None of the values below was calculated or measured; each is a machine-learned estimate of what the named method would yield. Some random noise has been added.

For phosphorus occupying one Si site at the buried interface of bismuth-covered silicon (111) (remark: an idealized interface), we find the ML-r²SCAN segregation energy to be -0.87 eV.
Note on the Al₃Sc (111)/tantalum hemicarbide (011̄1) stack with 9.8e14 atoms/cm² of oxygen between the layers (remark: not checked against measurements): relaxed adhesion energy (work per area to split the interface, minimized over which surface keeps the impurity) with ML-r²SCAN is 1.26 J/m².
We consider one chromium atom in an interstitial position located at the silicon (111)/osmium (hcp) boundary (remark: an idealized interface), for which the ML-r²SCAN solute segregation energy (energy with the dopant at its preferred interface site less that with it in the semiconductor) is about -2.3 eV.
In this work, the segregation energy per atom (most stable interface position minus a position inside the semiconductor) for the hafnium digermanide (C49)/silicon (110) interface with one hydrogen atom in an interstitial position (remark: an idealized interface) at the ML-r²SCAN level is -1.1 eV.
ML-r²SCAN predicts the segregation energy (energy change on moving the dopant from inside the semiconductor to its most stable interface site) for an interface between Rh₂Ge and germanium (111) containing one tellurium atom in place of a host Ge atom (remark: an idealized interface) to be -2.4 eV.
The value we adopt for the ML-r²SCAN best-site segregation energy (interface minus semiconductor interior) of zinc at a site normally held by Si placed at the antimony-on-SiGe (110) interface (remark: an idealized interface) is -0.9 eV.
The ML-HSE E_b (positive means attraction) for neutral pair from neutral constituents for the hydrogen–titanium complex (H_O–Ti_i) in θ-Al2O3 (C2/m) is 2.0 eV.
Property: relaxed interfacial work of separation; system: the hafnium (0001)-on-palladium silicide (112̄1) interface carrying 4.7 atoms/nm² of carbon (remark: not checked against measurements); ML-r²SCAN value: about 2.3 J/m².
Using ML-HSE, we find that the E_bind for neutral pair from neutral constituents (energy released on pairing) for Cl on Ge's site next to interstitial N in diamond-cubic Ge (Fd-3m) is 2.2 eV.
Checked the ML-HSE incremental interstitial binding energy for the Zr_i defect trapped by a monovacancy with three Sn substituted in its first shell in diamond-cubic Ge (Fd-3m) (remark: all defects neutral) and got 2.2 eV.
Applied to an extra ruthenium atom between lattice sites at the boundary between SiGe (100) and a film of Y₃Si₅ (remark: an idealized interface), ML-r²SCAN gives the interface segregation energy (lowest-energy interface site minus semiconductor bulk site) as about -2.78 eV.
Based on ML-r²SCAN, the segregation energy (final minus initial energy as the dopant leaves the semiconductor interior for the best interface site) for the chlorine interstitial at the interface of SiGe (100) with an overlayer of pentatitanium trisilicide (remark: an idealized interface) is estimated at about -3.1 eV.
